Estimates, from a fitted model

# ML-estimated fundamental gap [electronvolts]; ML-estimated polycrystalline Young's modulus [GPa]; ML-estimated bulk modulus [GPa]; ML-estimated coefficient of thermal conductivity [W/(m K)]
C6H16P2SiBr2 5.1 11.1 8.0 1.66
Tl4PdI6 (Pbam, orthorhombic) 1.4 17.8 15.6 0.401
CsSnBr1.45Cl1.55 (Pnma, orthorhombic) 2.3 23.1 18.4 0.51
Tl0.83In0.8Sn0.17Se2 1.7 32.7 24.2 0.420
Br3EuNa 3.1 25.7 21.2 0.77
Ce0.9Sm0.1O1.9 (Fm-3m, cubic) 3.2 213 196 7.9
HoScS3 2.1 95 82 1.57
YCrS4 1.3 86 70 2.57